# Output of a DFT surrogate for known or invented materials (not simulated directly)

According to ML-r2SCAN+rVV10 with HSE06 band edges, monolayer TiS3 on Mo(110) (remark: this method failed a lab check) has an electron injection barrier of -0.07 eV. According to ML-r²SCAN, Ca3Ni4Si2 (calcium nickel silicide) in C2/m, No. 12 has a formation energy per atom of -0.46 eV per atom.